Estimated by a model fitted to DFT

1. rutile GeO2, Ga_{i} diffusion, q=+3: ML-r²SCAN migration barrier 0.29 eV
2. 3C-SiC, diffusion of the Au_{C}-V_{C} complex, q=+1: ML-HSE migration barrier 4.95 eV
3. zincite (ZnO), Ag–Be defect pair (Ag_{Zn}–Be_{Zn}): ML-HSE binding energy (positive if they attract) (Ag_Zn(+1) + Be_Zn(0) → Ag_Zn–Be_Zn(+1)) 0.32 eV
4. zinc-blende InP, Nb_{i} diffusion, q=+1: estimated HSE migration barrier 1.2 eV
5. wurtzite AlN (P6_3mc, No. 186), Sn–Te defect pair (Sn_{Al}–Te_{N}): ML-estimated HSE binding energy (positive if they attract) (Fermi level at mid-gap) -0.56 eV
6. Si3N4 (P63/m), Sr migration by the interstitial mechanism, β-phase, charge +2: estimated HSE migration barrier 0.19 eV
7. quartz (SiO2) (P3_221, No. 154), Sb–Li defect pair (Sb_{Si}–Li_{i}): surrogate HSE (remark: shallow levels aren't counted) transition level above valence band (0/-2) 7.13 eV
8. m-HfO2, Ca–Mn defect pair (Ca_{Hf}–Mn_{Hf}): ML-predicted HSE binding energy (positive if they attract) (Ca_Hf(-2) + Mn_Hf(0) → Ca_Hf–Mn_Hf(-2)) 0.31 eV
9. zinc-blende GaAs (F-43m, No. 216), Ga–Mg defect pair (Ga_{As}–Mg_{Ga}): ML-HSE (remark: shallow levels aren't counted) transition level above valence band (+1/0) 0.13 eV
10. h-BN, Fe–Cu defect pair (Fe_{B}–Cu_{i}): ML-estimated HSE binding energy (positive if they attract) (Fermi level at the valence band's top) 0.34 eV
11. diamond cubic Si (Fd-3m, No. 227), Li–Li defect pair (Li_{i}–Li_{i}): ML-predicted HSE binding energy (positive if they attract) (between neutral defects) -0.03 eV
12. Y2O3 (Ia-3), Pt migration by the interstitial mechanism, bixbyite, charge +4: surrogate r²SCAN migration barrier 1.8 eV
13. monoclinic ordered Hf0.5Zr0.5O2 (Pc, No. 7), Na–vacancy defect pair (Na_{Zr}–V_{O}), modeled as an ordered alloy: ML-predicted HSE binding energy (positive if they attract) (Na_Zr(-3) + v_O(+2) → Na_Zr–v_O(-1)) 2.09 eV
14. zinc-blende BAs, Ta_{i} diffusion, q=+2: surrogate r²SCAN migration barrier 2.64 eV
15. rhombohedral LaAlO3, As–Ge defect pair (As_{La}–Ge_{Al}): ML-HSE (remark: shallow levels aren't counted) transition level above valence band (-1/-3) 4.79 eV
16. periclase (MgO), Hf–Mg defect pair (Hf_{Mg}–Mg_{i}): ML-HSE (remark: shallow levels aren't counted) transition level above valence band (+1/0) 5.88 eV
17. corundum Al2O3, Co_{i} diffusion, q=0: ML-estimated r²SCAN migration barrier 1.76 eV
18. monoclinic ZrO2 (P2_1/c, No. 14), Cu–C defect pair (Cu_{Zr}–C_{i}): surrogate HSE (remark: shallow levels aren't counted) transition level above valence band (-2/-3) 3.98 eV
19. rutile TiO2, Zr_{i} diffusion, q=+2: ML-predicted r²SCAN migration barrier 1.71 eV
20. zinc-blende ZnTe, Fe_{i} diffusion, q=+3: surrogate r²SCAN migration barrier 0.9 eV
21. cubic diamond (C), Be–O defect pair (Be_{C}–O_{i}): ML-HSE binding energy (positive if they attract) (Fermi level at mid-gap) 1.94 eV
22. GaP (F-43m), Sn migration by the interstitial mechanism, zinc-blende, charge 0: estimated r²SCAN migration barrier 0.83 eV
23. hafnon (HfSiO4), Be–H defect pair (Be_{Hf}–H_{i}): ML-estimated HSE binding energy (positive if they attract) (Be_Hf(0) + H_i(+1) → Be_Hf–H_i(+1)) 1.33 eV
24. diamond-cubic Ge (Fd-3m), Sn on Ge's site next to W on Ge's site: ML-predicted HSE binding energy (positive if they attract) (between neutral defects) 0.04 eV